Q: What does ML-r2SCAN+U give for La3Cr3Ga2O14 (P1)?
A: The estimated band gap is 0.4 eV.

Task: estimate the ML-r2SCAN result for amorphous Al2O3-Y2O3 (molar ratio 83:17) (remark: a learned potential made the glass).
Answer: static dielectric constant 10